Learned estimates of DFT results for materials that may not exist (not first-principles results):

amorphous Si0.7Sr0.26Al0.04OxNy (N/(N+O) = 0.61) by ML-r2SCAN (remark: a learned potential made the glass) -> static dielectric constant 9.7
HfPbSn2O6 (space group P21/m) by ML-r2SCAN+rVV10 -> estimated energy band gap 1.67 eV
Ni2SO4 (space group Fddd), vacancy on the O sublattice (V_O), at the allowed chemical potentials that minimize its formation energy by ML-r2SCAN with HSE06 band edges (remark: further charges may be stable) -> defect formation energy with EF halfway between the VBM and CBM 1.72 eV
PaOF3 (space group Cmcm), (100) surface by ML-r2SCAN+rVV10 -> ionization potential 9.28 eV
NbAsO4 (space group Pna21), Sn atom occupying an As lattice site (Sn_As) by ML-r2SCAN with HSE06 band edges (remark: further charges may be stable) -> E(+/0) - E_VBM 1.55 eV
Ga2S (space group P-3m1), (20-21) surface by ML-r2SCAN -> surface energy 0.21 J/m^2
SmAuIn (space group P-62m) by ML-r2SCAN -> resistivity ρ at 300 K 40.5 μΩ·cm
Ba4Pt (space group P2/m), (10-1) surface by ML-r2SCAN -> WF 2.33 eV